ML estimates (not simulated directly):

ML-HSE gives ZnBeSi2N4 (space group Pc, monoclinic) a ΔEf of -1.1 eV/atom. ML-r²SCAN predicts that ZrCoTeRhSe4 (space group P-3m1) has a ΔEf of -0.7 eV/atom.